Estimated by a model fitted to DFT

[estimated HSE] BN [F-43m], Al on B's site next to W on B's site: binding energy E_b (isolated defects minus complex) for Al_B (q = 0) + W_B (q = +1) -> (Al_B-W_B) (q = +1) = 0.14 eV
[ML-predicted HSE] beta-Ga2O3 [C2/m], Al on Ga's site next to As on Ga's site: binding energy E_b (isolated defects minus complex) for Al_Ga (q = 0) + As_Ga (q = 0) -> (Al_Ga-As_Ga) (q = 0) = 0 eV
[ML-estimated HSE] InP, lithium-sulfur pair (Li_i–S_P): binding energy E_b (isolated defects minus complex) for E_F at midgap = -0.44 eV
[ML-HSE] Ge, nitrogen-carbon pair (N_i–C_Ge): binding energy E_b (isolated defects minus complex) for C_Ge (q = 0) + N_i (q = 0) -> (C_Ge-N_i) (q = 0) = 0.98 eV
[ML-HSE] HfO2 [Pca21], La on Hf's site next to interstitial Cu: binding energy E_b (isolated defects minus complex) for La_Hf (q = -1) + Cu_i (q = -1) -> (La_Hf-Cu_i) (q = -2) = 0.35 eV
[ML-predicted HSE] HfZrO4 [Pc], Al on Hf's site next to Se on O's site, an ordered alloy: binding energy E_b (isolated defects minus complex) for Fermi level at the host's own trapped hole's level = 3.29 eV
[estimated HSE] beta-Si3N4 [P6_3/m, No. 176], lithium-hydrogen pair (Li_i–H_i): binding energy E_b (isolated defects minus complex) for H_i (q = -1) + Li_i (q = +1) -> (H_i-Li_i) (q = 0) = 1.4 eV
[estimated HSE] 4H-SiC, vacancy-ruthenium pair (Vac_Si–Ru_C): binding energy E_b (isolated defects minus complex) for neutral defects = 6.98 eV